Estimated by a model fitted to DFT

At the ML-estimated r2SCAN+rVV10 level, the SrMoO$_{3}$(110)/Na(110) interface (remark: this method has passed no lab check, and failed one on pairs that react) shows an interface separation energy of 0.8 J m-2.